Machine-learning estimates for materials that may not exist (not first-principles results).

Crystal	Symmetry	Functional	Debye temperature of the mean phonon frequency [K]
Cu3O2F2	No. 14	ML-DFT-r2SCAN	564
LiH3V2O7	No. 12	ML-DFT-r2SCAN	1317
Ba3Fe2O6	No. 139	ML-r2SCAN+U	504
Ba8Zr3C2S18	No. 14	ML-DFT-r2SCAN	404
HfTlCuF8	No. 225	ML-DFT-r2SCAN	435
type-I clathrate Ba4Cu3Si20	-	ML-DFT-r2SCAN	468
BaRh2Be2	No. 139	ML-DFT-r2SCAN	459
CaCdO2	No. 62	ML-DFT-r2SCAN	506
BiSnF7	No. 4	ML-DFT-r2SCAN	486
CsNaReH9	No. 62	ML-DFT-r2SCAN	1733
Rb2Mn3Cl8	No. 12	ML-r2SCAN+U+rVV10	270
Sc2GeO5	P21/c	ML-DFT-r2SCAN	753
SrBi2PdO6	No. 146	ML-DFT-r2SCAN	540
BaCuTeRuF12	No. 5	ML-DFT-r2SCAN	503
CdGa4P4S	No. 160	ML-r2SCAN+rVV10	452
ZnSiAsP	No. 9	ML-DFT-r2SCAN	482
Hf6Pt7Al16	No. 225	ML-DFT-r2SCAN	405
LiThAgAs2	No. 156	ML-r2SCAN+rVV10	306
HfIn4Ag2SnS7	No. 121	ML-DFT-r2SCAN	278
SrCaCuP2O8	No. 15	ML-DFT-r2SCAN	862
Sr9Sc4AlP11	No. 64	ML-DFT-r2SCAN	357
ordered Mg0.25Zn0.75S	No. 215	ML-DFT-r2SCAN	424
GaTiSbO6	No. 44	ML-r2SCAN+rVV10	770
YCo3Ni2Ge5	No. 156	ML-DFT-r2SCAN	353